Estimates, from a fitted model

For each compound: ML-estimated C33 [GPa]; ML-estimated volume per atom [Å³]; ML-estimated coefficient of thermal conductivity [W/(m K)]
HGe2, 57, 18.99, 9.3
Sn2Br2O3, 52, 20.6, 2.83
Na4GeS4 (P-421c), 47.7, 22.5, 1.36
Zr0.55Al1.45, 215, 17.41, 44.1
Zr3.6P0.4Hf2.68, 173, 22.2, 13.0
CuC6Cl8, 30.1, 20.4, 1.74
TmCuIn5, 110, 22.5, 40.5
InEr2N2O2, 248, 13.69, 4.29
CaCu(CO3)2, 94, 10.84, 3.77
CoBr3 (cobalt tribromide), 28.6, 26.4, 1.28
GaZn2, 108, 16.10, 65
Ba12Si5O22, 138, 16.28, 1.70
Sb0.99As0.01 (R-3m), 45.2, 30.3, 17.1
TiCu0.2B1.77 (P6/mmm), 422, 9.12, 49.2
W0.96Ta0.04O2.941, 167, 14.01, 6.5
AlSbN4, 162, 14.18, 10.3